monoclinic Cu₃GaTa₂S₆ in C2, monoclinic, copper vacancy
functional: ML-HSE06
remark: further charges may be stable
charge-state transition level (−/0) referenced to the VBM: 0.1 eV

Bi2CaO4 in P42/mbc
functional: ML-r²SCAN
static ε_r: 12

triclinic NaCaBe₂(BO₃)₂F in P1̄, triclinic
functional: ML-r²SCAN
static ε_r: 7

triclinic Ta₂ZnCdCoO₈ in P1̄, triclinic, (010) face
functional: an ML model of the study of adsorption in HSE06 (starting from r2SCAN's structures)
ΔE_ads(CO) at the HSE06 level: -0.4 eV

monoclinic Ba₄PBr₅ in C2/m, monoclinic
functional: ML-r²SCAN
estimated band gap E_g: 1.9 eV

Y4TaNi3Sb4 in P63/mmc
functional: ML-r²SCAN
shear elastic modulus: 54 GPa

orthorhombic Tc₂FeGe₃ in Cmmm, orthorhombic, Tc_Ge + Ge_Tc antisite pair, charge: 0
functional: ML-r²SCAN
ΔE for site exchange of a nearby atom pair: 1.9 eV

tetragonal HfRhCu₂ in I4/mmm, tetragonal
functional: ML-r²SCAN
plasma energy: 4.7 eV